Approximate values: calculated results with some random noise added.

The approximate r2SCAN+rVV10 with HSE06 band edges data give the CBO (SnWO4 − Rb2O) for the SnWO4(010) (Pnna)/Rb2O(111) (Fm-3m) heterointerface as about -1.66 eV.
If you need the CBO (Y2MoO6 − AlN) for the Y2MoO6(010) (C2/c)/AlN(11-20) (P63mc) heterointerface, approximate r2SCAN+rVV10 with HSE06 band edges gives about -2.64 eV.
Within approximate r2SCAN+rVV10 with HSE06 band edges, the CBO (ZnCN2 − ZnSb) for the ZnCN2(110) (I-42d)/ZnSb(010) (Pbca) heterointerface comes to about 2.4 eV.
As for the GeO2(101) (P42/mnm)/Ga2O3(10-11) (R-3c) heterointerface, the CBO (GeO2 − Ga2O3) with approximate r2SCAN+rVV10 with HSE06 band edges comes out at about -0.29 eV.
For reference, the approximate r2SCAN+rVV10 with HSE06 band edges CBO (Ba3SiO5 − Lu2Ti2O7) for the Ba3SiO5(001) (I4/mcm)/Lu2Ti2O7(100) (Fd-3m) heterointerface is 2.3 eV.
The predicted CBO (Ba3SiO5 − Ba4Sb2O) for the Ba3SiO5(001) (I4/mcm)/Ba4Sb2O(001) (I4/mmm) heterointerface, using approximate r2SCAN+rVV10 with HSE06 band edges, is about 2.45 eV.
Using approximate r2SCAN+rVV10 with HSE06 band edges, we find that the CBO (InSb − BN) for the InSb(110) (F-43m)/BN(0001) (P63/mmc) heterointerface is about -3.9 eV.
We report the approximate r2SCAN+rVV10 with HSE06 band edges CBO (Li3Sb − CdAs2) for Fm-3m Li3Sb(111) on I4122 CdAs2(100) as 0.98 eV.
Approximate r2SCAN+rVV10 with HSE06 band edges | C2 BaTi2O5(10-1) on P-4m2 InGaP2(100) [zincblende (110)] | CBO (BaTi2O5 − InGaP2) | -1.16 eV
Modelling the Lu2SiO5(10-1) (C2/c)/ZnTe(110) (F-43m) heterointerface with approximate r2SCAN+rVV10 with HSE06 band edges, one finds that the CBO (Lu2SiO5 − ZnTe) is 1.28 eV.
